Rough figures, taken from calculations and perturbed at random

Within approximate HSE06, the Ca_Hf-W_Hf pair in monoclinic HfO2 (remark: the host may rearrange around Ca_Hf–W_Hf(+3); the host may rearrange around Ca_Hf(0)) is found to have a complex binding energy, Ca_Hf(0) + W_Hf(+2) + h⁺ → Ca_Hf–W_Hf(+3) of 0.18 eV.